# Values estimated by a neural network for known or invented materials (not calculations)

ML-HSE06 run on InPaO4 (I41/a), (101) surface, from the bulk band edges finished: VBM depth below vacuum = 7.21 eV
ML-HSE06 run on RbInSb4 (C2), (100) facet, from the bulk band edges finished: VBM depth below vacuum = 4.07 eV
ML-r²SCAN run on MnCuYS3 (P2_12_12_1), (001) facet, from the bulk band edges finished: VBM depth below vacuum = 5.85 eV
ML-r²SCAN run on Sr3AlHO4 (I4/mcm), (112) facet, from the bulk band edges finished: VBM depth below vacuum = 3.07 eV
ML-HSE06 run on Mg3InN3 (P63/mmc), (10-10) surface, from the bulk band edges finished: VBM depth below vacuum = 4.79 eV
ML-r²SCAN run on RbBS2 (R-3c), (11-20) surface, from the bulk band edges finished: VBM depth below vacuum = 4.62 eV
ML-HSE06 run on Sr5BeSe6 (C2/m), (131) surface, from the bulk band edges finished: VBM depth below vacuum = 4.91 eV
ML-HSE06 run on LaRhTeO6 (P312), (0001) facet, from the bulk band edges finished: VBM depth below vacuum = 4.64 eV
ML-r2SCAN+rVV10 run on Ca4ZnSe5 (R-3m), (10-110) surface, from the bulk band edges finished: VBM depth below vacuum = 4.97 eV
ML-HSE06 run on GdSbO4 (P2/c), (010) facet, from the bulk band edges finished: VBM depth below vacuum = 8.68 eV
ML-r2SCAN+rVV10 run on AgCrTe2 (R3m), (0001) facet, from the bulk band edges finished: VBM depth below vacuum = 4.06 eV
ML-r²SCAN run on Sr5Nb4O15 (P-3c1), (01-12) facet, from the bulk band edges finished: VBM depth below vacuum = 6.09 eV
ML-r2SCAN+rVV10 run on ScYO3 (R-3), (0001) facet, from the bulk band edges finished: VBM depth below vacuum = 4.29 eV
ML-r2SCAN+rVV10 run on Si2CO6 (Ima2), (100) facet, from the bulk band edges finished: VBM depth below vacuum = 8.65 eV
ML-r2SCAN+rVV10 run on Mg2As7Br (P2_1/m), (20-1) facet, from the bulk band edges finished: VBM depth below vacuum = 5.08 eV
ML-r2SCAN+rVV10 run on Ag2GeCl4 (Pmn2_1), (001) facet, from the bulk band edges finished: VBM depth below vacuum = 6.50 eV